## RuHf14ZrO32 (space group No. 1)
ML-r2SCAN results
formation enthalpy: -3.62 eV per atom

## ZnFeO(PO4) (space group No. 9)
ML-r²SCAN+U and HSE06 results
ε(0): 14.2

## MoRuScB6 (space group Ama2)
ML-r2SCAN results
formation enthalpy: -0.58 eV per atom

## amorphous SiO2–HfO2 dielectric stack incorporating a layer of Cs–Na–O with cation fractions of 50% Cs and 50% Na
ML-r2SCAN results
remark: a learned potential made the glass; this method failed a lab check; the HfO2 is largely crystalline
ΔV_th: -2.055 V

## Na4MnSbO6 (space group No. 1), at 300 K
ML-r²SCAN+U results
isotope-pure lattice thermal conductivity (LTC): 4.5 W m⁻¹ K⁻¹

## Sr4Zr8Ga4SiS4 (space group No. 139)
ML-HSE06 results
estimated bandgap: 0.00 eV

## Zn9GaB2N9 (space group No. 160)
ML-r2SCAN results
estimated bandgap: 0.39 eV

## Pt2SnSb3 (space group No. 6)
ML-PBEsol results
ρ(300 K): 21.0 uOhm cm

## Zn12Si2GeSb12 (space group No. 44)
ML-HSE06 results
estimated bandgap: 0.11 eV

## glassy Si0.48Al0.43Ge0.09O1.435N0.234
ML-r²SCAN+rVV10 results
remark: a learned potential made the glass
mass density ρ_m: 2.90 g/cm^3

## carbon dioxide-I, Ru incorporated on the O sublattice
an ML model of the study of a defect (r²SCAN+rVV10, against HSE06's band edges) results
remark: further charges may be stable
defect formation energy at mid-gap under the most favorable growth conditions: 5.30 eV

## Ba7Ni2Ta3Nb2O21 (space group R-3m)
ML-r2SCAN results
compression modulus: 142 GPa

## interface between tin(100) and lithium tantalate (10−10)
ML-r²SCAN+rVV10 results
remark: this method failed a lab check
separation work: 0.43 J/m²

## Nb2Ag3Os4F36 (space group No. 139)
ML-r²SCAN+rVV10 results
estimated bandgap: 0.00 eV

## Ti-Si-Sc-O glass (cation ratio Ti:Si:Sc = 43:40:17)
ML-HSE06 results
remark: a learned potential made the glass
estimated E_gap (incl. tail states): 4.39 eV

## La8ZnCo4Pt (space group No. 12)
ML-r2SCAN results
estimated bandgap: 0.00 eV